ML-r2SCAN meta-GGA predicts that the ErPt2/c-BN (001) interface has an energy per unit interface area of 3.31 J/m2.
ML-HSE06 hybrid DFT gives Br4 Hg1 Li1 Rb1 [#11] a predicted band gap of 3.28 eV.
ML-r2SCAN+U predicts that spinel ZnMn2O4 has a hole effective mass of 2.49 m0.
ML-r2SCAN+rVV10 with HSE06 band edges predicts that I4/mmm Ba4As2O(001) on Ia-3 Ho2O3(100) (remark: 4f levels left out) has a VBM of Ba4As2O relative to Ho2O3 of 3.61 eV.